Calculated results with some random noise added

- HfO2 in Pca21, La on Hf's site next to N on O's site: approximate HSE06 (2+/+) CTL above the VBM 1.47 eV
- HfZrO4 (HZO) in Pc, No. 7, Ti-Sc pair (TiHf–ScHf), alloy with ordered site occupancy: approximate HSE06 (-/2-) CTL above the VBM 3.78 eV
- monoclinic zirconium dioxide, Y-La pair (YZr–LaZr): approximate HSE06 (0/2-) CTL above the VBM 1.36 eV
- wurtzite gallium nitride, In-B pair (InGa–BGa): approximate HSE06 (+/0) CTL above the VBM 0.26 eV